Surrogate-model predictions for known or invented materials (not simulated directly).

| Formula | Symmetry | Case | Method | Remark | Result |
|---|---|---|---|---|---|
| BaRa3Sn3O10 | I-42d | - | ML-DFT (r2SCAN) | - | high-frequency dielectric constant ε∞ 4.33 |
| Sc2IrAl3 | R3m | - | ML-DFT (r2SCAN) | - | Drude plasma energy ħΩ_p 2.89 eV |
| TiSi2(001) (Fddd) on top of tetragonal Ca4P2O(101) | - | - | ML-r²SCAN+rVV10 | this method failed a lab check | interfacial work of separation 1.32 J/m² |
| Li6Ti3Cr5GeO18 | C2/c | - | ML-r²SCAN+U | - | incompressibility 136 GPa |
| BaCd2As2 | P-3m1 | (10-12) surface | ML-DFT (r2SCAN) | - | γ_surf 0.55 J/m² |
| ScIn3 on AlN(10-10) | - | - | ML-r²SCAN with HSE06 band edges | this method failed a lab check | n-type barrier height 2.20 eV |
| PtYSe bilayer | - | - | ML-r²SCAN+rVV10 | this method failed a lab check | work of adhesion 0.406 J/m² |
| (110)-oriented YZrO2N surface | Ibca | - | ML-DFT (r2SCAN) | - | valence band maximum below the vacuum level 4.64 eV |